Machine-learning estimates, not calculations

crystal  symmetry  system  method  remark  result
Sc2O3  Ia-3  hafnium hopping via vacancies, bixbyite, on Sc's site, paired with a vacancy of Sc, charge -2  estimated r2SCAN  -  kinetic barrier to long-range diffusion 2.95 eV
beta-Ga2O3  -  Sc substituting for Ga adjacent to Zn at a site normally held by Ga  surrogate HSE06  -  complex binding energy with E_F at the conduction band's bottom 0.06 eV
diamond  -  B substituting for C next to an extra, interstitial H atom  ML-HSE06  -  binding energy of the -2 complex -1.33 eV
bixbyite In2O3  Ia-3  1NN complex of Zn substituting for In with the Cu-on-In substitution  ML-HSE06  -  binding energy of the complex formed via Cu_In(0) + Zn_In(0) → Cu_In–Zn_In(0) 0.85 eV
hexagonal La2O3  -  nearest-neighbor pair of a beryllium atom at an interstitial site and iodine in place of one oxygen atom  ML-estimated HSE06  shallow levels aren't counted  CBM-referenced depth of ε(+1/-1) 0.66 eV
2H-MoS2  P63/mmc  Nb_Mo-V_Mo pair  ML-HSE06  shallow levels aren't counted  -1/-2 thermodynamic level (from VBM) 0.65 eV
sinoite (Si2N2O)  -  substitutional Sc on the Si sublattice beside substitutional Cu on the Si sublattice  estimated HSE06  -  binding energy of the complex formed via Cu_Si(-2) + Sc_Si(-1) → Cu_Si–Sc_Si(-3) -0.91 eV
wurtzite GaN  -  Sc in place of one Ga atom beside substitutional Na on the Ga sublattice  estimated HSE06  shallow levels aren't counted  thermodynamic charge transition level (-1/-2) from the valence band 1.12 eV
alpha-Al2O3  R-3c  Zn on Al's site next to interstitial Li  ML-predicted HSE06  -  Fermi-level-dependent binding energy at mid-gap 0.72 eV
zinc-blende SiGe  -  Al on Ge's site next to interstitial Li, an ordered alloy  ML-HSE06  -  binding energy (positive if they attract) (Al_Ge(-1) + Li_i(+1) → Al_Ge–Li_i(0)) 0.45 eV
4H-SiC  -  complex of As on the Si site and a Cu interstitial  ML-estimated HSE06  -  binding energy for E_F pinned at mid-gap -0.44 eV
MgO  Fm-3m  missing oxygen atom paired with an extra, interstitial beryllium atom  ML-predicted HSE06  shallow levels aren't counted  +4/+2 level, VBM-referenced 1.42 eV
monoclinic HfO2  -  B substituting for Hf paired with substitutional N on the O site at nearest-neighbour distance  ML-predicted HSE06  -  binding energy with the Fermi level at mid-gap 0.13 eV
alpha-quartz GeO2  P3121  single F atom replacing O paired with Ga on the Ge sublattice at nearest-neighbour distance  surrogate HSE06  shallow levels aren't counted  transition level above valence band (+1/0) 0.47 eV
zinc-blende GaAs  -  F on As's site next to Hf on Ga's site  estimated HSE06  shallow levels aren't counted  transition level above valence band (+3/+1) 0.25 eV
romarchite (SnO)  -  substitutional N on the O sublattice beside C at a Sn site  surrogate HSE06  -  binding energy with the Fermi level at mid-gap 0.96 eV
zinc-blende InP  -  Cu atom occupying an In site next to Te substituting for P  surrogate HSE06  -  pair binding energy (Cu_In(-2) + Te_P(+1) → Cu_In–Te_P(-1)) 1.03 eV
zinc-blende ZnSe  -  nearest-neighbour pair of a single Zn vacancy and one Cr atom in an interstitial position  estimated HSE06  shallow levels aren't counted  thermodynamic 0/-1 level above the valence band 1.31 eV
HfZrO4  Pc  substitutional Y on the Zr site immediately neighbouring Ta substituting for Zr, an ordered alloy  ML-HSE06  shallow levels aren't counted  (-2/-4) level measured from the valence band maximum 5.34 eV
rutile TiO2  -  K_Ti-Mg_Ti pair  ML-HSE06  shallow levels aren't counted  transition level below conduction band (-1/-3) 2.58 eV
monoclinic ZrO2  -  single O interstitial and one P atom in place of a host O atom side by side  ML-HSE06  -  binding energy (Fermi level at mid-gap) 4 eV
diamond cubic Si  Fd-3m  interstitial sodium beside an extra, interstitial chromium atom  estimated HSE06  shallow levels aren't counted  location of ε(+2/+1) above the valence band edge 0.66 eV
alpha-quartz SiO2  P3221  nearest-neighbor pair of Li on the Si site and substitutional F on the O sublattice  surrogate HSE06  -  reaction energy gain for F_O(+1) + Li_Si(-3) → F_O–Li_Si(-2) 4.87 eV
bixbyite Y2O3  -  Pt(i)(+1)  ML-predicted HSE06  -  migration barrier 1.28 eV